ML-r2SCAN+rVV10 predicts that amorphous Ba₀.₆Se₀.₃₄As₀.₀₆ (remark: a learned potential made the glass) has a Young's modulus of 26 GPa.